Surrogate-model predictions

Pnma ZrGe(001) on P4/nmm LaOF(101)
functional: surrogate r2SCAN+rVV10
remark: this method failed a lab check: work of separation
work of separation per unit area: 1.6 J/m2

rhombohedral NiS(02-21) deposited on cubic BaMoO3(100)
functional: surrogate r2SCAN+rVV10
work of separation per unit area: 1.5 J/m2

monoclinic NbAs2(001) deposited on tetragonal PdS(110)
functional: surrogate r2SCAN+rVV10
remark: this method failed a lab check: work of separation
work of separation per unit area: 2.6 J/m2

P3m1 CuScS2(11-20) on P42/mnm MgF2(110)
functional: surrogate r2SCAN+rVV10
work of separation per unit area: 1.1 J/m2

Fd-3m Fe3O4(100) on Cmcm NiB(110)
functional: surrogate r2SCAN+rVV10
work of separation per unit area: 2.1 J/m2

fcc Au(110) deposited on cubic GeTe(111)
functional: surrogate r2SCAN+rVV10
remark: this method failed a lab check: work of separation
work of separation per unit area: 1.2 J/m2

orthorhombic FeAl3Si2(100) deposited on pyrite-type PdAs2(100)
functional: surrogate r2SCAN+rVV10
work of separation per unit area: 1.7 J/m2

tetragonal V3B2(110) deposited on rhombohedral RbDyO2(0001)
functional: surrogate r2SCAN+rVV10
remark: this method failed a lab check: work of separation
work of separation per unit area: 0.7 J/m2

film of Rh(111) on corundum-structured Al2O3(01−12)
functional: surrogate r2SCAN+rVV10
remark: this method failed a lab check: a work of adhesion's change between two substrates
interface separation energy: 1.6 J/m2

cubic LiZn(111) deposited on hexagonal Sr(10-10)
functional: surrogate r2SCAN+rVV10
work of separation per unit area: 1 J/m2

Pm-3m ZrIr3(111) on P63/mmc Cr2AlC(0001)
functional: surrogate r2SCAN+rVV10
work of separation per unit area: 6.1 J/m2

rhombohedral Bi3Se4(0001) deposited on orthorhombic NiGe(101)
functional: surrogate r2SCAN+rVV10
work of separation per unit area: 1.4 J/m2